Estimates for ideal, clean interfaces

{"formula": "Pm-3m VRh3(110)/Fd-3m La2Zr2O7(110)", "xc": "ML-r²SCAN+rVV10", "remark": "this method failed a lab check: work of separation", "work of separation [J/m²]": 1.66}
{"formula": "Fddd TiSi2(010)/R-3c Ga2O3(0001)", "xc": "ML-r²SCAN+rVV10", "remark": "this method failed a lab check: work of separation", "work of separation [J/m²]": 1.7}
{"formula": "I4/mmm HfH2(101)/I4/mcm Ta5Si3(101)", "xc": "ML-r²SCAN+rVV10", "work of separation [J/m²]": 3.02}
{"formula": "Pm-3m TbMg(100)/Amm2 BaTiO3(100)", "xc": "ML-r²SCAN+rVV10", "remark": "this method failed a lab check: work of separation", "work of separation [J/m²]": 2.77}
{"formula": "P4/mbm Nb3Si2(100)/P-43m Cu3VS4(100)", "xc": "ML-r²SCAN+rVV10", "remark": "this method failed a lab check: work of separation", "work of separation [J/m²]": 2.19}
{"formula": "Im-3m Cr(100)/P6/mmm VB2(10-12)", "xc": "ML-r²SCAN+rVV10", "work of separation [J/m²]": 4.79}
{"formula": "I4/mmm TiAl3(112)/R-3c GaF3(01-12)", "xc": "ML-r²SCAN+rVV10", "remark": "this method failed a lab check: work of separation", "work of separation [J/m²]": 1.02}
{"formula": "I-4 Ti3Ge(101)/P-4m2 CdZnTe2(100) [zincblende (110)]", "xc": "ML-r²SCAN+rVV10", "remark": "this method failed a lab check: work of separation", "work of separation [J/m²]": 1.66}
{"formula": "I4/mcm Ta2B(101)/Fm-3m Pd(100)", "xc": "ML-r²SCAN+rVV10", "work of separation [J/m²]": 5.34}
{"formula": "Pm-3m VRh3(111) on Pm-3m ErMg(111)", "xc": "ML-r²SCAN+rVV10", "work of separation [J/m²]": 3.69}
{"formula": "P212121 BeO2H2(001)/Fm-3m NaF(100)", "xc": "ML-r²SCAN+rVV10", "work of separation [J/m²]": 0.43}
{"formula": "Cmmm Ta5B6(010)/Pnma CoB(110)", "xc": "ML-r²SCAN+rVV10", "work of separation [J/m²]": 4.93}
{"formula": "P6222 CrSi2(10-10)/Pnma LaGaO3(001)", "xc": "ML-r²SCAN+rVV10", "work of separation [J/m²]": 1.82}
{"formula": "4H SiC(10-10)/I4/mmm Ba3In2O6(001)", "xc": "ML-r²SCAN+rVV10", "work of separation [J/m²]": 1.46}
{"formula": "I4/mcm Pt3Ge(101)/Fm-3m SrCl2(111)", "xc": "ML-r²SCAN+rVV10", "remark": "this method failed a lab check: work of separation", "work of separation [J/m²]": 0.49}
{"formula": "P63/mmc Nb2GaC(0001)/4H SiC(0001)B", "xc": "ML-r²SCAN+rVV10", "remark": "this method failed a lab check: work of separation", "work of separation [J/m²]": 5.78}